Output of a DFT surrogate for known or invented materials (not calculations):

amorphous B43Si32Y25 oxide / ML-r2SCAN+rVV10 (remark: a learned potential made the glass) / modulus of elasticity 68 GPa
SrRh2Sb2 (P4/nmm) / ML-r²SCAN / ωp 3.95 eV
C26H22N4O6 (P-1), (110) surface / ML-r²SCAN / IP 5.58 eV
BiPtSbO6 (P42nm) / ML-r2SCAN+U / incompressibility 183 GPa
Li2PbMg3O6 (C2/m) / ML-r²SCAN / ε(0) 17.3
Ru2LuO6 (P42/mnm) / ML-HSE06 / clamped-ion dielectric permittivity ε(∞) 10.3
BaSrInNbO6 (F-43m) / ML-r2SCAN+rVV10 / incompressibility 165 GPa
RhIn on diamond(001) / ML-r2SCAN with HSE06 band edges (remark: this method failed a lab check) / n-type Schottky barrier 4.50 eV
CuZn(110)–PbF2(110) (fluorite structure) interface / ML-r2SCAN+rVV10 (remark: this method failed a lab check) / interfacial cleavage energy 0.48 J m⁻²
cubic ScN(100) covered by hexagonal MgTe(11-20) / ML-r2SCAN+rVV10 (remark: this method failed a lab check) / work of separation (WoS) 0.54 J m⁻²
TiSi2Ni3Rh12 (P63/mmc) / ML-r²SCAN / ωp 3.23 eV
CaAg2SnS4 (I-42m) / ML-r2SCAN+rVV10 (remark: without LO-TO splitting) / maximum zone-center phonon frequency (no LO-TO splitting) 350 cm-1
Sr2In3Al (P3m1) / ML-r²SCAN / ωp 1.49 eV
Eu2CuTi2O8 (Cmmm) / ML-HSE06 / heat of formation -2.82 eV/atom
Al5BiP4 (I-4) / ML-r2SCAN+rVV10 / hole effective mass 0.60 m₀
amorphous (SiO2)0.726(P2O5)0.117(WO3)0.156 / ML-r²SCAN (remark: a learned potential made the glass) / zero-frequency dielectric constant 4.79